| crystal | symmetry | functional | highest magnetic moment on any atom [μ_B] |
|---|---|---|---|
| OsAsO3 | Ibca | ML-r2SCAN+U | 0.47 |
| RbNaGdNbO5 | P4/nmm | ML-r2SCAN meta-GGA | 7.1 |
| Fe3CrS6 | R3, #146 | ML-r2SCAN+U | 3.65 |
| Cs2Pu3Mn3Hg2O19 | P2/c, #13 | ML-HSE06 hybrid DFT | 2.58 |